formula  method  remark  V_t shift [V]
amorphous SiO2–HfO2 dielectric stack incorporating a layer of Sc–Y–O with cation fractions of 50% Sc and 50% Y  ML-r²SCAN  a learned potential made the glass; this method failed a lab check; the HfO2 is largely crystalline  -0.261
amorphous SiO2–HfO2 dielectric stack incorporating a layer of Yb–Pa–O with cation fractions of 75% Yb and 25% Pa  ML-r²SCAN  a learned potential made the glass; this method failed a lab check; the HfO2 is largely crystalline  -0.156
amorphous SiO2/HfO2 with an oxide layer of 75% Dy and 25% Nd  ML-r²SCAN  a learned potential made the glass; this method failed a lab check; the HfO2 is largely crystalline  -0.440
amorphous SiO2–HfO2 dielectric stack incorporating a layer of Na–Sc–O with cation fractions of 75% Na and 25% Sc  ML-r²SCAN  a learned potential made the glass; this method failed a lab check; the HfO2 is largely crystalline  -1.308
amorphous SiO2–HfO2 dielectric stack incorporating a layer of Mo–Ca–O with cation fractions of 75% Mo and 25% Ca  ML-r²SCAN  a learned potential made the glass; this method failed a lab check; the HfO2 is largely crystalline  -0.419
amorphous SiO2–HfO2 dielectric stack incorporating a layer of Cs–Sm–O with cation fractions of 50% Cs and 50% Sm  ML-r²SCAN  a learned potential made the glass; this method failed a lab check; the HfO2 is largely crystalline  -1.220
amorphous SiO2/HfO2 with an oxide layer of 50% Lu and 50% Zr  ML-r²SCAN  a learned potential made the glass; this method failed a lab check; the HfO2 is largely crystalline  -0.143
amorphous SiO2–HfO2 dielectric stack incorporating a layer of B–Ra–O with cation fractions of 75% B and 25% Ra  ML-r²SCAN  a learned potential made the glass; this method failed a lab check; the HfO2 is largely crystalline  -0.689
amorphous SiO2–HfO2 dielectric stack incorporating a layer of Ra–V–O with cation fractions of 50% Ra and 50% V  ML-r²SCAN  a learned potential made the glass; this method failed a lab check; the HfO2 is largely crystalline  -0.764
amorphous SiO2–HfO2 dielectric stack incorporating a layer of Gd–Dy–O with cation fractions of 75% Gd and 25% Dy  ML-r²SCAN  a learned potential made the glass; this method failed a lab check; the HfO2 is largely crystalline  -0.433
amorphous SiO2–HfO2 dielectric stack incorporating a layer of Yb–Sc–O with cation fractions of 75% Yb and 25% Sc  ML-r²SCAN  a learned potential made the glass; this method failed a lab check; the HfO2 is largely crystalline  -0.225
amorphous SiO2–HfO2 dielectric stack incorporating a layer of Ga–Li–O with cation fractions of 50% Ga and 50% Li  ML-r²SCAN  a learned potential made the glass; this method failed a lab check; the HfO2 is largely crystalline  -0.529
amorphous SiO2–HfO2 dielectric stack incorporating a layer of Ga–Tc–O with cation fractions of 50% Ga and 50% Tc  ML-r²SCAN  a learned potential made the glass; this method failed a lab check; the HfO2 is largely crystalline  -0.064
amorphous SiO2–HfO2 dielectric stack incorporating a layer of Bi–Ge–O with cation fractions of 50% Bi and 50% Ge  ML-r²SCAN  a learned potential made the glass; this method failed a lab check; the HfO2 is largely crystalline  -0.489
amorphous SiO2/HfO2 with a mixed-oxide dipole layer (50% Mg, 50% Y, 3.6×10¹⁴ cations/cm²)  ML-r²SCAN  a learned potential made the glass; this method failed a lab check; the HfO2 is largely crystalline  -0.371
amorphous SiO2–HfO2 dielectric stack incorporating a layer of Dy–Lu–O with cation fractions of 75% Dy and 25% Lu  ML-r²SCAN  a learned potential made the glass; this method failed a lab check; the HfO2 is largely crystalline  -0.346